{"compound": "Na2HgSe2", "space_group": "Ibam", "method": "ML-HSE06", "estimated band-gap energy [eV]": 1.88}
{"compound": "KTaO3/AgTaO3 heterojunction, strained to LaGaO3 (001)", "method": "an ML model of a dielectric-dependent hybrid with spin–orbit coupling", "remark": "this method failed a lab check", "ΔEc (AgTaO3 relative to KTaO3) [eV]": 0.21}
{"compound": "SnYInBr6", "space_group": "P-31c", "method": "ML-r2SCAN+rVV10", "CBM effective mass [mₑ]": 1.48}
{"compound": "BiCu on an a-HfO2 substrate", "method": "ML-r2SCAN", "remark": "a learned potential made the glass; this method failed a lab check", "effective workfunction Φ_eff [eV]": 4.40}
{"compound": "LiC3O3N3H3Cl", "space_group": "R3m", "method": "ML-HSE06", "estimated band-gap energy [eV]": 6.26}
{"compound": "InPO4(001) on a CuGaS2(101) substrate", "method": "ML-r2SCAN+rVV10", "remark": "this method failed a lab check", "work per unit area to separate the interface into two free surfaces [J/m^2]": 1.07}
{"compound": "Cr(111) on KLaTe2(0001)", "method": "ML-r2SCAN+rVV10 with HSE06 band edges", "remark": "this method failed a lab check", "n-SBH [eV]": 0.38}
{"compound": "K2LiGaAs2", "space_group": "Cmce", "system": "interstitial As", "method": "ML-r2SCAN+rVV10 with HSE06 band edges", "remark": "further charges may be stable", "transition level ε(+/0) measured from the VBM [eV]": 0.53}
{"compound": "CaPtO3(010) covered by Si2N2O(110)", "method": "ML-r2SCAN+rVV10 with HSE06 band edges", "ΔEv (Si2N2O relative to CaPtO3) [eV]": 0.04}
{"compound": "LaGeS3", "space_group": "Pna2_1", "method": "ML-r2SCAN", "B0 [GPa]": 49.4}
{"compound": "double-layer NbTe2", "method": "ML-r2SCAN+rVV10", "remark": "this method failed a lab check", "energy per unit area required to separate the layers [J/m^2]": 0.452}
{"compound": "Cu2SnTaTe5 (10-10)", "space_group": "P6_3mc", "method": "ML-r2SCAN", "surface formation energy [J/m^2]": 0.18}
{"compound": "Cd(0001)/anti-CdI2-type Ta2C(01−11) stack", "method": "ML-r2SCAN+rVV10", "remark": "this method failed a lab check", "reversible work per unit area to separate the interface into two free surfaces [J/m^2]": 1.98}
{"compound": "HfZrBeGe3Se", "space_group": "Cmcm", "method": "ML-HSE06", "estimated band-gap energy [eV]": 0.00}
{"compound": "BaYAlHfO6", "space_group": "Cm", "method": "ML-HSEsol", "E_f [eV per atom]": -3.47}
{"compound": "magnesium cyanamide", "space_group": "I-42d", "system": "missing N atom", "method": "ML-HSE06", "remark": "further charges may be stable", "acceptor ionization energy (0/-) [eV]": 4.47}
{"compound": "Ca3Fe4NiAs9P", "space_group": "P-1", "method": "ML-r2SCAN", "estimated band-gap energy [eV]": 0.00}
{"compound": "InAs0.1875P0.8125/In0.875Ga0.125As0.625P0.375 on In0.625Al0.375As(001)", "method": "ML-HSE06 with spin–orbit coupling", "remark": "this method failed a lab check", "ΔEv (InAs0.1875P0.8125 relative to In0.875Ga0.125As0.625P0.375) [eV]": -0.21}
{"compound": "ZrNi3/3C-SiC(001) metal-semiconductor junction", "method": "ML-r2SCAN", "specific interfacial energy [J/m^2]": 1.44}
{"compound": "Zn2MoSiN4", "space_group": "R3m", "system": "neutral N vacancy, N-rich", "method": "ML-r2SCAN", "E_form [eV]": 2.12}
{"compound": "Ag2CdSiSeS3", "space_group": "P1", "system": "interstitial Se", "method": "ML-r2SCAN+rVV10 with HSE06 band edges", "remark": "further charges may be stable", "transition level ε(+/0) measured from the VBM [eV]": 0.43}
{"compound": "Ba3As14(010) covered by Ga2AsP(112) [zincblende (110)]", "method": "ML-r2SCAN+rVV10 with HSE06 band edges", "ΔEv (Ga2AsP relative to Ba3As14) [eV]": 0.47}
{"compound": "La in hcp Co at 550 K", "method": "ML-r2SCAN", "free energy of grain boundary segregation [eV]": -1.81}
{"compound": "CsCuS", "space_group": "Cmcm", "system": "S vacancy", "method": "ML-r2SCAN+rVV10 with HSE06 band edges", "remark": "further charges may be stable", "transition level ε(+/0) measured from the VBM [eV]": 0.37}